Calculated results with some random noise added

At the approximate HSE06 level, a complex of Sb at a substitutional site and Sb at a substitutional site in c-Si shows a (2+/+) double donor level above the valence band of 0.97 eV. According to approximate r²SCAN, Ge migration by the vacancy mechanism in Al [Fm-3m] (fcc, on Al's site, paired with a vacancy of Al) has a 3D migration barrier of 1.02 eV. At the approximate HSE06 level, a complex of S incorporated on the O sublattice and P incorporated on the Si sublattice in alpha-quartz SiO2 shows a (2+/+) double donor level below the conduction band of 7.53 eV. At the approximate HSE06 level, a complex of a Ga vacancy defect and Be incorporated on the Ga sublattice in zinc blende GaSb [F-43m, #216] (remark: Be_Ga–v_Ga(-1) may not be converged) shows a (-/2-) double acceptor level below the conduction band of 0.32 eV. According to approximate HSE06, interstitial Ca diffusion in rhombohedral LaAlO3 (q=+2) has a migration energy along [1 2 -1] of 0.89 eV. According to approximate HSE06, a complex of H in an interstitial position and F incorporated on the O sublattice in monoclinic HfO2 has a (2+/0) transition level above the valence band of 3.74 eV. According to approximate HSE06, a complex of an In vacancy defect and Se incorporated on the P sublattice in zinc blende InP (remark: Se_P–v_In can rearrange into a lower defect; v_In can rearrange into a lower defect) has an E_bind (energy cost of separating the pair) for Fermi energy at the conduction band edge of 1.16 eV. According to approximate r²SCAN, interstitial Na diffusion in zinc blende BN (q=+1) has a 3D migration barrier of 2 eV. According to approximate HSE06, a complex of a C vacancy defect and Cl incorporated on the C sublattice in 4H-SiC (remark: Cl_C–v_C(+1) has rearranged away from the named sites) has a (2+/+) double donor level above the valence band of 1.81 eV. According to approximate HSE06, a complex of H in an interstitial position and a Zr vacancy defect in ordered Hf0.5Zr0.5O2 [Pc, #7] (ordered alloy phase) has a (-/3-) transition level above the valence band of 2.2 eV. At the approximate HSE06 level, a complex of Zn incorporated on the Ga sublattice and Li incorporated on the Ga sublattice in wurtzite GaN [P63mc, #186] (remark: the host may rearrange around Li_Ga–Zn_Ga(+1); a lower state of Li_Ga–Zn_Ga(+1) may be missing; the host may rearrange around Li_Ga–Zn_Ga(0)) shows a (+/0) donor level above the valence band of 0.35 eV. At the approximate r²SCAN level, K migration by the interstitial mechanism in In2O3 [Ia-3] (bixbyite, charge +1) shows a 3D migration barrier of 2.01 eV. According to approximate r²SCAN, interstitial Ge diffusion in rutile TiO2 (q=+4) (remark: The test that the top is a first-order saddle didn't settle) has a migration energy along [0 0 1] of 0.02 eV. According to approximate HSE06, interstitial H diffusion in zinc blende CdTe (q=+1) has a 3D migration barrier of 0.63 eV. At the approximate HSE06 level, a complex of C incorporated on the O sublattice and C incorporated on the O sublattice in monoclinic ZrO2 (remark: a level of C_O–C_O may be missing) shows a (2+/+) double donor level above the valence band of 3.75 eV. At the approximate HSE06 level, P on Ge's site next to a vacancy of Ge in diamond-cubic Ge [Fd-3m] shows a (-/2-) double acceptor level above the valence band of 0.65 eV. According to approximate HSE06, interstitial Cr diffusion in bixbyite Sc2O3 (q=+3, unpaired electrons: 3) (remark: r2SCAN's barrier changed by -0.40 eV from the smaller supercell to the larger, so it may not be converged in the cell's size) has a 3D migration barrier of 2.06 eV. At the approximate r²SCAN level, migration of the Cu_Zn–Vac_Zn pair in wurtzite ZnO (q=-2, unpaired electrons: 1) shows an Em in the (0 0 1) plane of 0.95 eV. According to approximate HSE06, a complex of N incorporated on the O sublattice and Ca incorporated on the Y sublattice in bixbyite Y2O3 has a (+/-) transition level below the conduction band of 3.7 eV. At the approximate r²SCAN level, migration of the S_O–Vac_O pair in zircon-type ZrSiO4 (q=0) (remark: At the highest saddle the closed shell isn't the lowest electronic state) shows a 3D migration barrier of 3.54 eV. According to approximate HSE06, a complex of an O interstitial and Zr incorporated on the Ga sublattice in beta-Ga2O3 has an E_bind (energy cost of separating the pair) for (Zr_Ga–O_i)′ from Zr_Ga• + O_i′′ of 2.35 eV. At the approximate HSE06 level, B on Ga's site next to a vacancy of As in zinc-blende GaAs [F-43m] (remark: the host may rearrange around B_Ga–v_As(-1); B_Ga–v_As can rearrange into a lower defect) shows a (+/-) transition level above the valence band of 0.84 eV. According to approximate HSE06, a complex of a Se vacancy defect and N incorporated on the Se sublattice in 2H-WSe2 [P63/mmc, #194] (remark: N_Se–v_Se(-2) has its parts in two layers) has an E_bind (energy cost of separating the pair) for Fermi energy at the conduction band edge of 0.03 eV. At the approximate HSE06 level, a complex of O in an interstitial position and a Si vacancy defect in β-Si3N4 (remark: v_Si–O_i(-2) can rearrange into a lower defect; v_Si–O_i can rearrange into a lower defect) shows a (2-/3-) triple acceptor level above the valence band of 3.82 eV. According to approximate HSE06, interstitial B diffusion in bulk 2H-WS2 (q=-1) has an Em in the (0 0 1) plane of 1.69 eV.